These calculated values have been blurred a little, so none is exact.

Note that the approximate HSE06 (+/0) thermodynamic transition level below the conduction band edge for the O_i-Ge_Zr complex in monoclinic zirconia (P21/c) is 3.8 eV.
Within the approximate r²SCAN approximation, the ΔE_seg (GaN bulk → interface) for substitutional Sb on the N site at the Al0.25Ga0.75N/GaN(0001) interface (0.71×10¹⁴ atoms/cm²) takes the value about -0.06 eV.
With exchange and correlation described by approximate r²SCAN with HSE06 band edges, the electron Schottky barrier for AlGaSb2(001) with an In overlayer (remark: this method failed a lab check: a barrier's change between two contacts on one III–V crystal; this method failed a lab check: a barrier's change between two nitrides or other such compounds on Si or Ge) is 0.28 eV.
Q: What is the approximate HSE06 energy difference ΔE for Ge-site substitution in the first Ge atomic layer, measured from the main interface site for In substituting for Ge or Si at the interface of Ge grown on Si0.25Ge0.75(001) (1.59×10¹⁴ atoms/cm²) (remark: the alloy is an ordered stand-in)? A: 0.0 eV.
Next is the W_Hf-F_O complex in ordered Hf0.5Zr0.5O2 (Pc, ordered alloy), where approximate HSE06 puts the binding energy for Fermi level at the host's own trapped hole's level (> 0 is attractive) at about -0.3 eV.
We consider gold in platinum at 500 K, for which the approximate r²SCAN grain boundary segregation free energy is about -0.16 eV.
With exchange and correlation described by approximate HSE06, the binding energy for (C_N-Mg_Al)^{•••••} from C_N^{•••••} + Mg_Al^{×} (> 0 is attractive) for the Mg_Al-C_N complex in wurtzite aluminum nitride (P63mc) (remark: C_N–Mg_Al(+5) can rearrange into a lower defect; C_N–Mg_Al(+5) may not be converged; C_N(+5) may not be converged) is 2.95 eV.
The approximate r²SCAN data give the ΔE_seg (Si0.5Ge0.5 bulk → interface) for Ga incorporated on Ge or Si sites at the boundary between the Si0.5Ge0.5 layer and the underlying Si(111) (1.95×10¹⁴ atoms/cm²) (remark: the alloy is an ordered stand-in) as 0.01 eV.
For In0.4375Al0.5625As/InAs0.375P0.625 on InP(001), the conduction band lineup (InAs0.375P0.625 measured from In0.4375Al0.5625As) at the approximate HSE06+SOC level of theory is -0.54 eV.
Our approximate PBE0 estimate of the (0/2-) thermodynamic transition level above the valence band edge for the La_Hf-La_Hf complex in m-hafnium oxide (remark: the host may rearrange around La_Hf–La_Hf(0)) is about 1.4 eV.
For tetragonal SnO2(100)/anosovite-type Ta3N5(001), we find the approximate r²SCAN+rVV10 with HSE06 band edges valence band lineup (SnO2 measured from Ta3N5) to be about -2.85 eV.
Approximate r²SCAN | Bi incorporated on Ge or Si sites at the boundary between the Si0.5Ge0.5 layer and the underlying Si(110) (0.6×10¹⁴ atoms/cm²) (remark: the alloy is an ordered stand-in) | solute segregation energy ΔE_seg referenced to a bulk-like site in Si | -0.01 eV
Going by approximate HSE06+SOC, the conduction band lineup (Ge measured from Si0.78125Ge0.21875) for the SiGe (Ge content 21.875%)/Ge interface on a (001) Ge substrate should be 0.71 eV.
Approximate HSE06 predicts the metastable (-/2-) thermodynamic transition level below the conduction band edge for the Y_Hf-Si_Hf complex in hafnium oxide (HfO2) (Pca21) to be 0.59 eV.
Entry for F on O's site next to Hf on Zr's site in monoclinic ZrO2 (P21/c): approximate HSE06 binding energy for neutral defects (> 0 is attractive) = about 0.0 eV.
